ML estimates for possibly hypothetical materials.

With ML-r2SCAN, quasi-harmonic to first order, we obtain for MgRhCu4 (F-43m) a mean linear thermal expansion at 300 K by r2SCAN of 13 10⁻⁶/K.
Calculations on Ca2Zn3Al6 (P-62m) with ML-r2SCAN yield a mean linear thermal expansion at 300 K of 16 ppm/K.
With ML-r2SCAN, quasi-harmonic to first order, we obtain for K3Tc3RuWN8 (Cmce) a mean linear thermal expansion at 300 K by r2SCAN of 7 10⁻⁶/K.
With ML-r2SCAN, quasi-harmonic to first order, we obtain for GaBO3 (R-3c) a mean linear thermal expansion at 300 K by r2SCAN of 6 10⁻⁶/K.
With ML-r2SCAN+U, we obtain for BiCoO3 (R3c) a mean linear thermal expansion at 300 K of 9 ppm/K.
Calculations on BeGeN2 (Pna21) with ML-r2SCAN yield a mean linear thermal expansion at 300 K of 4 ppm/K.
Calculations on BeAl2Se4 (I-4) with ML-r2SCAN, quasi-harmonic to first order yield a mean linear thermal expansion at 300 K by r2SCAN of 8 10⁻⁶/K.
With ML-r2SCAN, quasi-harmonic to first order, we obtain for TaNb4N5 (I4/m) a mean linear thermal expansion at 300 K by r2SCAN of 7 10⁻⁶/K.
With ML-r2SCAN, we obtain for CaPrYO4 (P63cm) a mean linear thermal expansion at 300 K of 9 ppm/K.
With ML-r2SCAN, quasi-harmonic to first order, we obtain for CrMo6Cd5 (Cmmm) a mean linear thermal expansion at 300 K by r2SCAN of 11 10⁻⁶/K.
With ML-r2SCAN, quasi-harmonic to first order, we obtain for La3SnAs2Pt6 (C2) a mean linear thermal expansion at 300 K by r2SCAN of 10 10⁻⁶/K.
Calculations on bismuth antimonide (F-43m) with ML-r2SCAN+rVV10 yield a mean linear thermal expansion at 300 K of 7 ppm/K.